Learned estimates of DFT results.

[ML-r²SCAN+rVV10] amorphous Sn0.81Al0.19 alloy (remark: a learned potential made the glass): E = 50.4 GPa
[ML-r²SCAN+rVV10] film of Cr(110) on W-ended W2B(001) (CuAl2 structure) (remark: this method failed a lab check): interface separation energy = 5.22 J/m²